At the ML-r²SCAN level, cubic FH5Ni5Zr3 (Pm-3m) shows a largest atomic moment of 0.232 μB. According to ML-HSE06, AgSbF6 (R-3) has an electronic polarisability of 8.0 Å³ per formula unit.